Estimated by a model fitted to DFT

According to ML-r2SCAN+rVV10, a Fm-3m TiC(100)/Pnma TiB(101) junction has a work of separation of 3.6 J m-2. At the ML-r2SCAN+rVV10 level, an I-42d CuInSe2(101)/Fm-3m NaCl(100) junction shows a work of separation of 0.19 J m-2. At the ML-r2SCAN+rVV10 level, a P4/nmm BaHBr(001)/F-43m BeS(100) junction shows a work of separation of 0.25 J m-2. At the ML-r2SCAN+rVV10 level, a Fd-3m Ca2Nb2O7(110)/P2_1/m HfS3(001) junction shows a work of separation of 0.27 J m-2. At the ML-r2SCAN+rVV10 level, a Cmcm LaRh(001)/Fddd RuGa2(001) junction (remark: this method failed a lab check: work of separation) shows a work of separation of 2.57 J m-2. At the ML-r2SCAN+rVV10 level, P4/mmm FePt(001) on R-3m Sr3V2O8(01-12) (remark: this method failed a lab check: work of separation) shows a work of separation of 1.02 J m-2. According to ML-r2SCAN+rVV10, a Fm-3m LaBi(100)/F-43m BeS(110) junction (remark: this method failed a lab check: work of separation) has a work of separation of 0.37 J m-2. According to ML-r2SCAN+rVV10, a Cc Cu2SiS3(010)/I-42m Cu2ZnGeS4(103) junction has a work of separation of 0.77 J m-2. At the ML-r2SCAN+rVV10 level, Pm-3n Mo3Si(100) on P42/nmc ZrO2(001) (remark: this method failed a lab check: work of separation) shows a work of separation of 1.87 J m-2. According to ML-r2SCAN+rVV10, an I4/mmm Dy2O2Te(103)/P6_3/m PrBr3(10-11) junction has a work of separation of 0.55 J m-2. According to ML-r2SCAN+rVV10, a P6/mmm LaGa2(10-11)/R-3m KDyS2(10-14) junction (remark: this method failed a lab check: work of separation) has a work of separation of 0.93 J m-2. At the ML-r2SCAN+rVV10 level, an I4/mmm In(101)/P6/mmm NbB2(0001) junction shows a work of separation of 3.35 J m-2. According to ML-r2SCAN+rVV10, W5Si3(101) with a Be(0001) overlayer (remark: this method has passed no lab check, and failed one on pairs that react) has a work of separation of 3.36 J m-2. According to ML-r2SCAN+rVV10, an I4/mmm TiAl3(112)/Fm-3m ZrB12(110) junction has a work of separation of 3.71 J m-2. According to ML-r2SCAN+rVV10, a P2_1/m HfTe3(001)/F-43m InP(100) junction (remark: this method failed a lab check: work of separation) has a work of separation of 0.4 J m-2. According to ML-r2SCAN+rVV10, C49-type TiSi2(111) with a Ca(001) overlayer (remark: this method has passed no lab check, and failed one on pairs that react) has a work of separation of 2.01 J m-2.